Estimates for ideal, clean interfaces

Formula	Theory	Work per unit area to separate the interface into two free surfaces [J m⁻²]
tetragonal HfSiS (001)/bcc Li (111) stack	surrogate r²SCAN+rVV10	1.12